SnMn6ZrN2 (space group #156); ML-r2SCAN; N(E_F): 0.494 per eV per atom